Estimated by a model fitted to DFT

GaSb (space group F-43m), Pt interstitial in charge state +1, zinc-blende by ML-HSE06 => rate-limiting migration barrier 0.49 eV